Nb5Au4 in P63/mcm
functional: ML-DFT (r2SCAN)
vibrational free energy (50 K): 24.3 meV/atom

sillenite-type Bi12AlO20
functional: ML-DFT (r2SCAN)
vibrational free energy (50 K): 47.8 meV/atom

RuPtO4 in Cmmm
functional: ML-DFT (r2SCAN)
vibrational free energy (50 K): 76.8 meV/atom

Rb3Zn9PSeO16 in Cm
functional: ML-DFT (r2SCAN)
vibrational free energy (50 K): 62.3 meV/atom